## triclinic calcium zinc phosphate (CaZn2(PO4)2) (P-1, no. 2)
ML-DFT (r2SCAN) results
Young's modulus of elasticity: 82 GPa